Si15Li14Br2O4 (C2); ML-r2SCAN+rVV10; formation energy: -0.97 eV per atom
HgPF₅ (P2₁/c, monoclinic); ML-r2SCAN meta-GGA; formation energy: -2.46 eV per atom
LiCa₃Y₆Hf₃Rh₁₀ (Cm, monoclinic); ML-r2SCAN meta-GGA; formation energy: -0.72 eV per atom
La₃Al₂Ge₂ (C2/m, monoclinic); ML-r2SCAN meta-GGA; formation energy: -0.74 eV per atom
IrInS₃ (Pnma, orthorhombic); ML-r2SCAN meta-GGA; formation energy: -0.62 eV per atom
Co₃Ni₃Au (Pmma, orthorhombic); ML-r2SCAN meta-GGA; formation energy: 0.06 eV per atom
NaBiOsSiO₆ (F4̄3m, cubic); ML-HSE06 hybrid DFT; formation energy: -1.56 eV per atom
HfMnCu6 (Fm-3m); ML-r2SCAN meta-GGA; formation energy: -0.02 eV per atom
AsN (R3m, rhombohedral); ML-r2SCAN+rVV10; formation energy: 0.26 eV per atom
Ca₈BiGa₁₅O₃₂ (R3̄m, rhombohedral); ML-r2SCANh; formation energy: -2.41 eV per atom
OsCu₃Si₈Hf₁₂ (P1, triclinic); ML-r2SCAN meta-GGA; formation energy: -0.71 eV per atom
ZnSi2N2 (P-3m1); ML-r2SCAN meta-GGA; formation energy: -0.44 eV per atom